Surrogate-model predictions for real and hypothetical materials

Cs₂K₃As₅S₁₅ in I4mm by ML-GW (G0W0 from r²SCAN) → estimated band gap 3.73 eV
FeAgSeF₅ in R3 by ML-HSE06 → estimated band gap 2.83 eV